Q: What does ML-r2SCAN give for Y2CuGaGe2 (C2/m)?
A: The Poisson ratio (ν) is 0.236.

Q: What does ML-r2SCAN give for FePd7Be8 (Pm-3m)?
A: The Poisson ratio (ν) is 0.303.

Task: estimate the ML-r2SCAN result for RhZr₆Ge₂ (P6̄2m).
Answer: Poisson ratio (ν) 0.307

Q: What does ML-r2SCAN give for Pt₈W (I4/mmm)?
A: The Poisson ratio (ν) is 0.358.

Q: What does ML-r2SCAN give for In2Si9Ni8Au4C4 (Amm2)?
A: The Poisson ratio (ν) is 0.318.

Q: What does ML-r2SCAN give for Hf₂CrMg₃N₆ (C2/m)?
A: The Poisson ratio (ν) is 0.223.

Task: estimate the ML-r2SCAN result for Pd3S4 (C2/m).
Answer: Poisson ratio (ν) 0.359

Task: estimate the ML-r2SCAN result for Ag₄Zr₃ (I4/mmm).
Answer: Poisson ratio (ν) 0.319

Task: estimate the ML-r2SCAN result for CuRhAs (P4/nmm).
Answer: Poisson ratio (ν) 0.397

Task: estimate the ML-r2SCAN result for AgRhSr₄ (C222₁).
Answer: Poisson ratio (ν) 0.290

Task: estimate the ML-r²SCAN+U result for Ta2Ga4Cu15Sb2O29 (C2/m).
Answer: Poisson ratio (ν) 0.336

Task: estimate the ML-r²SCAN+rVV10 result for PdTlAuS2 (C2/m).
Answer: Poisson ratio (ν) 0.365

Q: What does ML-r2SCAN give for MoAl₆MnTiZr (R3m)?
A: The Poisson ratio (ν) is 0.213.

Q: What does ML-r²SCAN+rVV10 give for AuErBaS₃ (P4₂/mcm)?
A: The Poisson ratio (ν) is 0.303.

Q: What does ML-r²SCAN+rVV10 give for ISeO₃Br (P1̄)?
A: The Poisson ratio (ν) is 0.249.

Task: estimate the ML-r2SCAN result for Ti₂Ni₂Er (I4/mmm).
Answer: Poisson ratio (ν) 0.350

Task: estimate the ML-r2SCAN result for SrCaTi3O8 (I41md).
Answer: Poisson ratio (ν) 0.273

Task: estimate the ML-r2SCAN result for Mg₄ZrBa₃ (P4/mmm).
Answer: Poisson ratio (ν) 0.243

Task: estimate the ML-r2SCAN result for Ba2O(OH)2 (R-3m).
Answer: Poisson ratio (ν) 0.330

Task: estimate the ML-r2SCAN result for BaZrP₂O₈ (Cc).
Answer: Poisson ratio (ν) 0.239

Q: What does ML-r²SCAN+U give for Fe₂Pu₃O₉ (R3)?
A: The Poisson ratio (ν) is 0.328.

Q: What does ML-r2SCAN give for ordered Mg₀.₇₅Zn₀.₂₅MoPd₃ (Cmm2)?
A: The Poisson ratio (ν) is 0.320.

Q: What does ML-r²SCAN+U give for Rb2KCoF6 (Immm)?
A: The Poisson ratio (ν) is 0.324.

Q: What does ML-r²SCAN+rVV10 give for RbScGeS3 (P21/m)?
A: The Poisson ratio (ν) is 0.246.

Task: estimate the ML-r2SCAN result for ordered NiSn₀.₅Si₀.₅ (Pmc2₁).
Answer: Poisson ratio (ν) 0.307

Task: estimate the ML-r2SCAN result for Zn₁₂Lu (I4/mmm).
Answer: Poisson ratio (ν) 0.244

Q: What does ML-r2SCAN give for RhMoTaMn (F4̄3m)?
A: The Poisson ratio (ν) is 0.308.

Q: What does ML-r2SCAN give for SrYNb3Ge2Au (I4/mmm)?
A: The Poisson ratio (ν) is 0.291.

Task: estimate the ML-r²SCAN+rVV10 result for SrSn3Te4 (Cmmm).
Answer: Poisson ratio (ν) 0.253

Q: What does ML-r²SCAN+rVV10 give for Pd₃NiBi₄ (Cmmm)?
A: The Poisson ratio (ν) is 0.389.

Q: What does ML-r2SCAN give for RuIr₅Sc₆ (Immm)?
A: The Poisson ratio (ν) is 0.292.

Q: What does ML-r²SCAN+U give for SrMn2Cl6 (C2/m)?
A: The Poisson ratio (ν) is 0.308.